Machine-learning estimates, not calculations

Pm-3n Mo3Ga(100) on P4132 Mo3Al2C(100)
functional: surrogate r²SCAN+rVV10
ideal work of separation: 5.05 J m⁻²

monoclinic TaSb2(001) grown on cubic ZnS(110)
functional: surrogate r²SCAN+rVV10
remark: this method failed a lab check: work of separation
ideal work of separation: 1.61 J m⁻²

Fm-3m ZrC(100) on P4/nmm InBi(001)
functional: surrogate r²SCAN+rVV10
ideal work of separation: 0.87 J m⁻²

Pmn21 WTe2(001) on I-42d CuGaS2(101)
functional: surrogate r²SCAN+rVV10
remark: this method failed a lab check: work of separation
ideal work of separation: 0.3 J m⁻²

Pa-3 MgSe2(100) on P4/nmm SrHCl(001)
functional: surrogate r²SCAN+rVV10
ideal work of separation: 0.22 J m⁻²

hexagonal TaS2(0001) grown on hexagonal Mg(0001)
functional: surrogate r²SCAN+rVV10
ideal work of separation: 1.53 J m⁻²

P6/mmm LaCu2(10-10) on P63/m Si3N4(10-10)
functional: surrogate r²SCAN+rVV10
remark: this method failed a lab check: work of separation
ideal work of separation: 2.79 J m⁻²

orthorhombic Ta5B6(010) grown on hexagonal CdSe(11-20)
functional: surrogate r²SCAN+rVV10
remark: this method failed a lab check: work of separation
ideal work of separation: 1.23 J m⁻²

R-3m LiPb(11-20) on P63mc ZnO(10-10)
functional: surrogate r²SCAN+rVV10
remark: this method failed a lab check: work of separation
ideal work of separation: 1.2 J m⁻²

P-3m1 HfS2(0001) on Fddd Sc2S3(001)
functional: surrogate r²SCAN+rVV10
ideal work of separation: 0.37 J m⁻²

cubic Rh2P(100) grown on tetragonal Ni3P(100)
functional: surrogate r²SCAN+rVV10
ideal work of separation: 4.13 J m⁻²

orthorhombic AlInN2(110) [wurtzite (10-10)] grown on trigonal SnSe2(0001)
functional: surrogate r²SCAN+rVV10
ideal work of separation: 0.55 J m⁻²

cubic Ni3Si(111) grown on tetragonal Ni3P(101)
functional: surrogate r²SCAN+rVV10
ideal work of separation: 3.83 J m⁻²

trigonal Ni2In3(10-10) grown on tetragonal Mo2N(101)
functional: surrogate r²SCAN+rVV10
ideal work of separation: 4.11 J m⁻²

hexagonal NbB2(0001) grown on cubic Co2FeGa(111)
functional: surrogate r²SCAN+rVV10
ideal work of separation: 5.3 J m⁻²

Pnma TiB(101) on Fm-3m KCl(100)
functional: surrogate r²SCAN+rVV10
remark: this method failed a lab check: work of separation
ideal work of separation: 0.6 J m⁻²

Pm-3m LaZn(100) on Pbca HfO2(010)
functional: surrogate r²SCAN+rVV10
remark: this method failed a lab check: work of separation
ideal work of separation: 2.61 J m⁻²

hexagonal YSi2(10-11) grown on orthorhombic Cr3C(011)
functional: surrogate r²SCAN+rVV10
ideal work of separation: 3.46 J m⁻²

Be(0001) on HfN(110) (rock salt structure)
functional: surrogate r²SCAN+rVV10
remark: this method has passed no lab check, and failed one on pairs that react
ideal work of separation: 2.89 J m⁻²

Zr(0001) on BeO(10−10) (wurtzite structure)
functional: surrogate r²SCAN+rVV10
remark: this method failed a lab check: a work of adhesion's change between two substrates
ideal work of separation: 1.24 J m⁻²

cubic ErMg(100) grown on monoclinic TaSb2(10-1)
functional: surrogate r²SCAN+rVV10
ideal work of separation: 2.52 J m⁻²

cubic HfO2(110) grown on orthorhombic V2MoO8(010)
functional: surrogate r²SCAN+rVV10
ideal work of separation: 1.8 J m⁻²

TaN(10-10) (P-6m2) grown on cubic NaBr(110)
functional: surrogate r²SCAN+rVV10
remark: this method failed a lab check: work of separation
ideal work of separation: 0.28 J m⁻²

Fm-3m Ni(100) on Fm-3m ScSe(100)
functional: surrogate r²SCAN+rVV10
ideal work of separation: 2.47 J m⁻²